Estimates for ideal, clean interfaces

formula	functional	remark	interfacial work of separation [J m-2]
Rb$_{2}$Se(110)/Si(110)	ML-predicted r2SCAN+rVV10	-	0.82
Ag(100)/ScPt$_{3}$(111)	ML-predicted r2SCAN+rVV10	-	2.77
TiGe$_{2}$(010)/Sb$_{2}$Te$_{2}$Se(0001)	ML-predicted r2SCAN+rVV10	this method failed a lab check: work of separation	0.46
hexagonal La(0001)/cubic ZnS(111)A	ML-predicted r2SCAN+rVV10	this method failed a lab check: work of separation	1.67
TiSb$_{2}$(112)/Cu$_{2}$GeTe$_{3}$(121)	ML-predicted r2SCAN+rVV10	-	1.08
ZrS(001)/AgIn$_{5}$Se$_{8}$(001)	ML-predicted r2SCAN+rVV10	this method failed a lab check: work of separation	0.44
FePt(100)/Nb$_{2}$O$_{5}$(100)	ML-predicted r2SCAN+rVV10	this method failed a lab check: work of separation	1.74
Pd$_{3}$Te$_{2}$(010)/NbP(103)	ML-predicted r2SCAN+rVV10	-	2.09
TbZn(100)/Hf$_{2}$N$_{2}$S(01$\bar{1}$1)	ML-predicted r2SCAN+rVV10	this method failed a lab check: work of separation	2.27
hexagonal C(0001)/InPO$_{4}$(112)	ML-predicted r2SCAN+rVV10	this method failed a lab check: work of separation	0.28
I4/m Ta4N5(001) on P4/nmm ZrSiS(001)	ML-predicted r2SCAN+rVV10	-	1.44
CdBr$_{2}$(0001) [4H polytype]/Ba$_{2}$OTe(001)	ML-predicted r2SCAN+rVV10	-	0.28
Sb(0001)/ScRh$_{3}$(100)	ML-predicted r2SCAN+rVV10	-	2.78
MgAu(111)/PdSb$_{2}$(111)	ML-predicted r2SCAN+rVV10	-	2.36
Ba$_{4}$As$_{2}$O(001)/CsAuCl$_{3}$(001)	ML-predicted r2SCAN+rVV10	-	0.64
Ce(111) deposited on rock salt-structured BaO(001)	ML-predicted r2SCAN+rVV10	this method failed a lab check: a work of adhesion's change between two substrates	1.31